Machine-learning estimates, not calculations

Task: estimate the surrogate DFT-HSE06 result for a defect pair of Ga-site Y and a Ga vacancy in wurtzite GaN [P63mc] (remark: shallow levels aren't counted).
Answer: (0/-) thermodynamic transition level above the valence band edge 1.46 eV

Task: estimate the ML-predicted DFT-HSE06 result for a defect pair of Ga-site Cu and Ga-site W in ZB GaAs (remark: shallow levels aren't counted).
Answer: (+/0) thermodynamic transition level above the valence band edge 0.7 eV

Task: estimate the ML-predicted DFT-HSE06 result for a defect pair of In-site Mo and C in an interstitial position in c-In2O3 (remark: shallow levels aren't counted).
Answer: (5+/3+) thermodynamic transition level above the valence band edge 0.98 eV

Task: estimate the ML-predicted DFT-HSE06 result for a defect pair of Zn-site As and Zn-site Ta in wurtzite ZnO [P63mc] (remark: shallow levels aren't counted).
Answer: (4+/3+) thermodynamic transition level above the valence band edge 1.21 eV